Predictions of a model fitted to DFT for known or invented materials (not first-principles results).

When the (102) facet of tetragonal Al2As4MgSi (No. 121) (from the bulk band edges) is calculated with ML-r²SCAN+rVV10, the ionization energy is 5.53 eV.